Estimates, from a fitted model

# ML-estimated enthalpy of formation [eV/atom]; ML-estimated Debye temperature θ_D [K]; ML-estimated melting point [K]
Sr2K6Ge3Br22 | -1.51 140 673
Sr2Ca2TiN4 | -1.24 400 1718
Cu3Si2 (Cmc2_1, No. 36) | -0.07 400 1023
CrZnO4 | -1.72 430 1098
TbCa2PtN3 | -1.17 360 1836
Mo4CoTiY | -0.10 320 1688
CaGaSiO4F | -3.15 580 1766
Rh2ZnSe4 | -0.58 260 1437